formula & functional & interface dipole barrier [eV] \\
\hline
I4/mcm Ta2B(101) on I-42d CuGaS2(110) & ML-r2SCAN+rVV10 & -1.09 \\